Estimates, from a fitted model

Each compound, then its ML-estimated band gap E_g [electron volts]
Cs₄Cu₃Sb₉Se₁₇ = 1.0
Fe2GeS4 = 1.0
Bi₂Se₂.₄₂Te₀.₅₈ = 0.28
ErNi₀.₉₆Sb₀.₈N₀.₂ = 0.21
BaZr(SbS4)2 = 1.8
Pb₀.₉₈Ge₀.₀₂TiO₃ = 3.7
Ga2SrSe4 [I-4] = 3.0
Ca₃Y₂(PS₄)₄ = 3.1